Machine-learning estimates, not calculations

tetragonal Mo3B2(100) covered by cubic Pd(110) by ML-predicted r²SCAN+rVV10 -> work per unit area to separate the interface into two free surfaces 4.7 J/m²
rhombohedral Sr2NI(11-20) covered by orthorhombic V3B4(110) by ML-predicted r²SCAN+rVV10 (remark: this method failed a lab check: work of separation) -> work per unit area to separate the interface into two free surfaces 1.5 J/m²
hexagonal BeO(0001)A covered by cubic NbRh3(111) by ML-predicted r²SCAN+rVV10 (remark: this method failed a lab check: work of separation) -> work per unit area to separate the interface into two free surfaces 2.4 J/m²
cubic ZnSe(110) covered by rhombohedral CsICl2(01-12) by ML-predicted r²SCAN+rVV10 -> work per unit area to separate the interface into two free surfaces 0.3 J/m²
rhombohedral RbTmS2(10-11) covered by orthorhombic Cu2HgSiS4(110) by ML-predicted r²SCAN+rVV10 -> work per unit area to separate the interface into two free surfaces 0.5 J/m²
hexagonal Ru(10-11) covered by cubic ZrC(100) by ML-predicted r²SCAN+rVV10 -> work per unit area to separate the interface into two free surfaces 3.6 J/m²
hexagonal MgB2(0001) covered by monoclinic Ni3Sn4(20-1) by ML-predicted r²SCAN+rVV10 -> work per unit area to separate the interface into two free surfaces 3 J/m²
rhombohedral LiPb(11-20) covered by hexagonal Sr(0001) by ML-predicted r²SCAN+rVV10 -> work per unit area to separate the interface into two free surfaces 1.2 J/m²